Approximate values from a learned model for real and hypothetical materials

Sr2UAl2Fe (space group R-3m), (10-17) surface / ML-RPBE / adsorption energy of C by RPBE: 1.9 eV